Within ML-r2SCAN+rVV10, Ba8NbCrSb5S3 in Pbca is found to have a heat of formation of -1.45 eV/atom. Within ML-HSE06 with spin–orbit coupling, the Zn0.125Cd0.8125Mg0.0625Se/In0.75Al0.25As0.4375P0.5625 interface, coherently strained to (001)-oriented InAs (remark: this method failed a lab check) is found to have a valence band offset of Zn0.125Cd0.8125Mg0.0625Se with respect to In0.75Al0.25As0.4375P0.5625 of -0.63 eV. glassy Si–Al–Zr–O–N (29.5 at.% Si, 6.6 at.% Al, 4.9 at.% Zr, 19.5 at.% O and 39.5 at.% N) was studied in ML-r2SCAN with HSE06's shift (remark: a learned potential made the glass; this method failed a lab check), where its estimated Tauc gap energy ET equals 3.69 eV. A dilute Fe dopant in β-W was studied in ML-r2SCAN, where its dissolution energy from the elemental solute equals 0.68 eV. the Bi0.5La0.5ScO3/BiScO3 interface, coherently strained to (001)-oriented AgNb0.75Sb0.25O3 was studied in an ML model of a dielectric-dependent hybrid with spin–orbit coupling (remark: this method failed a lab check), where its conduction band offset of BiScO3 with respect to La0.5Bi0.5ScO3 equals -0.16 eV. Ni4P3Ge in R3 was studied in ML-PBEsol, where its bulk resistivity at room temperature equals 33.4 μΩ-cm. Within ML-r2SCAN, YIr2Mg5 in C2/m is found to have an ωp of 3.89 eV. Within ML-r2SCAN, RbBa2Mg12Ga3Tc6 in C2/m is found to have a shear modulus of elasticity of 19.8 GPa.